A fitted model's guesses (not first-principles results)

[ML-r2SCAN and HSE06] orthorhombic BaN6O12PbTl2 (Fmmm): static relative permittivity = 17